tetragonal Y<sub>4</sub>NiPd<sub>3</sub> in No. 123
functional: ML-r²SCAN
plasma frequency: 5.7 eV

monoclinic Y<sub>3</sub>Mn<sub>2</sub>VSi<sub>18</sub> in No. 10
functional: ML-r²SCAN
plasma frequency: 1.7 eV